A fitted model's guesses for materials that may not exist (not simulated directly).

ML-r2SCAN run on KFe4N4 (I4/m, #87) finished: electronic permittivity = 14.8
ML-r²SCAN+rVV10 and HSE06 run on LiMoAsS (P63mc, #186) finished: electronic permittivity = 12.5